Estimated by a model fitted to DFT

{"formula": "SiC", "sg": "P63mc", "case": "P migration by the interstitial mechanism, 4H, charge +2", "xc": "ML-r2SCAN", "activation energy for migration [eV]": 1.8}